formula & space group & theory & real refractive index (589 nm) \\
\hline
monoclinic Sn2SiS4 & Cm & ML-r2SCAN+rVV10 shifted to the HSE06 gap & 3.34 \\
monoclinic C21Rb12OS2 & Cm & ML-r2SCAN+rVV10 shifted to the HSE06 gap & 1.93 \\
CrN2 & P-6m2 & ML-r2SCAN shifted to the HSE06 gap & 5.26 \\
monoclinic GeV3O8 & Cm & ML-r2SCAN+U shifted to the HSE06 gap & 2.60 \\
monoclinic LiPaTe9Pt3Br6 & C2/m & ML-r2SCAN+rVV10 shifted to the HSE06 gap & 3.84 \\
orthorhombic Na3TlO2 & Pnma & ML-r2SCAN shifted to the HSE06 gap + spin-orbit coupling & 2.37 \\
orthorhombic Ba2ScAlO5 & Ima2 & ML-r2SCAN shifted to the HSE06 gap & 1.92 \\
trigonal CaY2Ag2O5 & P-3m1 & ML-r2SCAN shifted to the HSE06 gap & 2.10 \\
tetragonal KTl2NbS4 & I-42m & ML-r2SCAN+rVV10 shifted to the HSE06 gap & 2.68 \\
orthorhombic Tl5Nb2Se4Br9 & Immm & ML-r2SCAN+rVV10 shifted to the HSE06 gap & 2.65 \\
trigonal RuIrCl6 & P312 & ML-r2SCAN shifted to the HSE06 gap & 2.62 \\
monoclinic Ca3Cu2SnO6 & P21/c & ML-r2SCAN shifted to the HSE06 gap & 2.06 \\
triclinic NaCuBeF5 & P-1 & ML-r2SCAN shifted to the HSE06 gap & 1.40 \\
Cu2O(PO4) & Pnnm & ML-r2SCAN shifted to the HSE06 gap & 2.50 \\
trigonal MnBaAlF6 & P312 & ML-r2SCAN+U shifted to the HSE06 gap & 1.44 \\
tetragonal CsMg9Sc4C4N13 & I41/a & ML-r2SCAN shifted to the HSE06 gap & 2.30 \\
hexagonal Ca5Al3O12Cl & P63 & ML-r2SCAN+U shifted to the HSE06 gap & 1.71 \\
TlFeMo2O8 & P-3 & ML-r2SCAN+U shifted to the HSE06 gap & 2.10 \\
tetragonal yttrium oxyiodide (YOI) & P4/nmm & ML-r2SCAN shifted to the HSE06 gap + spin-orbit coupling & 2.17 \\
MgMnGe2O6 & P-3m1 & ML-r2SCAN shifted to the HSE06 gap & 1.84 \\
triclinic SrLa2Tl6Ga2SnS12 & P-1 & ML-r2SCAN+rVV10 shifted to the HSE06 gap & 2.84 \\
triclinic C12H34Br6O14Tb2 & P-1 & ML-r2SCAN+rVV10 shifted to the HSE06 gap & 1.66 \\
orthorhombic BaCaZnO3 & Pmm2 & ML-r2SCAN shifted to the HSE06 gap & 1.95 \\
triclinic Ba7CdHg3GeSe10 & P-1 & ML-r2SCAN+rVV10 shifted to the HSE06 gap & 2.92 \\